Q: What does ML-HSE06 give for Ba2BiFeO6 [P21/c]?
A: The ion-clamped dielectric constant is 5.58.

Q: What does ML-r²SCAN give for CaGeN2 [Pbca]?
A: The ion-clamped dielectric constant is 5.23.